Machine-learning estimates for materials that may not exist (not simulated directly).

Calculations on SrNb3S6 (#193) with ML-r2SCAN yield a reflectivity at the dip wavelength of 28.5 %.